ML-r2SCAN+U gives a neutral oxygen vacancy (V_O) in Ba3Ti3Nb4Ga2O22 (No. 2) (O-rich) a change in total magnetic moment of 0.00 μB.
ML-r2SCAN predicts that a neutral platinum vacancy (Vac_Pt) in TiV2Pt (No. 123) (Pt-rich) has a change in total magnetic moment of 0.02 μB.
ML-r2SCAN gives a neutral Al vacancy in ZnAl12 (P63/m) (Al-rich) a change in total magnetic moment of 0.00 μB.
ML-r2SCAN gives a neutral iron vacancy (V_Fe) in FeIn (No. 221) (Fe-rich) a change in total magnetic moment of 2.39 μB.